Machine-learning estimates, not calculations

Crystal	Functional	Remark	Work of separation [J/m²]
Ba2Bi2O5(10-1) (P21/c) with a VB(010) (Cmcm) overlayer	ML-estimated r2SCAN+rVV10	this method failed a lab check: work of separation	2.3
Ti-terminated Ti2GaC(0001)–Sc(0001) interface	ML-estimated r2SCAN+rVV10	this method has passed no lab check, and failed one on pairs that react	3.24
Im-3m W(110) on Fm-3m Pb(100)	ML-estimated r2SCAN+rVV10	-	2.33
TmIn3(100) (Pm-3m) with a Ba2Nb5O9(001) (P4/mmm) overlayer	ML-estimated r2SCAN+rVV10	-	1.29
LaZn(110) (Pm-3m) with a BaAg5(11-21) (P6/mmm) overlayer	ML-estimated r2SCAN+rVV10	-	1.66
I4/mcm Mo2B(001) on Pmmn Cu3Sn(001)	ML-estimated r2SCAN+rVV10	-	3.4
ZnGa2O4(100) (Fd-3m) with a Cu3Au(100) (Pm-3m) overlayer	ML-estimated r2SCAN+rVV10	this method failed a lab check: work of separation	1.94
CaP(10-10) (P-62m) with a GdGaO3(001) (Pnma) overlayer	ML-estimated r2SCAN+rVV10	-	1.75
K2S3(010) (Cmc21) with a LaSb(100) (Fm-3m) overlayer	ML-estimated r2SCAN+rVV10	this method failed a lab check: work of separation	0.51
CdTe(111)A (F-43m) with a CdAs2(100) (I4122) overlayer	ML-estimated r2SCAN+rVV10	-	0.76
P3112 V6C5(0001) on Immm CsS(010)	ML-estimated r2SCAN+rVV10	this method failed a lab check: work of separation	1.47
AlNbO4(001) (C2/m) with a MoO3(100) (Pnma) overlayer	ML-estimated r2SCAN+rVV10	-	0.31
Li2S(110) (Fm-3m) with a LaCd(110) (Pm-3m) overlayer	ML-estimated r2SCAN+rVV10	this method failed a lab check: work of separation	1.07
P63/m Ti3Se4(10-10) on P4/nmm InBi(001)	ML-estimated r2SCAN+rVV10	-	0.82
P4/mmm FePt(001) on Pnma YCuS2(100)	ML-estimated r2SCAN+rVV10	this method failed a lab check: work of separation	1.99
N-terminated MoN(11−20)–TiAl(101) interface	ML-estimated r2SCAN+rVV10	this method has passed no lab check, and failed one on pairs that react	3.54
Ag2MoO4(110) (Fd-3m) with a Zn(0001) (P63/mmc) overlayer	ML-estimated r2SCAN+rVV10	this method failed a lab check: work of separation	1.14
Cs2Se3(110) (Cmc21) with a PdCoO2(0001) (R-3m) overlayer	ML-estimated r2SCAN+rVV10	this method failed a lab check: work of separation	1.29
CuGaTe2(110) (I-42d) with an As2Te3(201) (C2/m) overlayer	ML-estimated r2SCAN+rVV10	-	0.26
Ca3PN(100) (Pm-3m) with a ZnSb2O6(100) (P42/mnm) overlayer	ML-estimated r2SCAN+rVV10	-	2.06
ScPd3(100) (Pm-3m) with a Cu(111) (Fm-3m) overlayer	ML-estimated r2SCAN+rVV10	-	3.4
I4/mcm CuAl2(101) on R-3m KLaTe2(01-12)	ML-estimated r2SCAN+rVV10	this method failed a lab check: work of separation	0.77
RuB2(100) (Pmmn) with an Ag3Sn(001) (Pmmn) overlayer	ML-estimated r2SCAN+rVV10	-	2.42
RuAl(110) on Si-ended RuSi(111) (caesium chloride structure)	ML-estimated r2SCAN+rVV10	this method has passed no lab check, and failed one on pairs that react	3.92
Al(110) (Fm-3m) with a PtSi(011) (Pnma) overlayer	ML-estimated r2SCAN+rVV10	-	2.14
Fm-3m Ni(100) on P-3m1 Ta2C(10-10)	ML-estimated r2SCAN+rVV10	-	5.76
V3Si(111) (Pm-3n) with a TaRu(110) (P4/mmm) overlayer	ML-estimated r2SCAN+rVV10	-	4.55
LiF(100) (Fm-3m) with a FeNi(100) (P4/mmm) overlayer	ML-estimated r2SCAN+rVV10	this method failed a lab check: work of separation	0.48
P63/mmc Sr(10-10) on P4/mmm NbIr(101)	ML-estimated r2SCAN+rVV10	-	2.07
Fe(110) on Ga2O3(0001) (corundum structure)	ML-estimated r2SCAN+rVV10	this method failed a lab check: a work of adhesion's change between two substrates	1.88
SiGe(110) (F-43m) with a CuScO2(10-10) (P63/mmc) overlayer	ML-estimated r2SCAN+rVV10	-	1.02
YOF(0001) (R-3m) with a GaN(111)A (F-43m) overlayer	ML-estimated r2SCAN+rVV10	-	1.37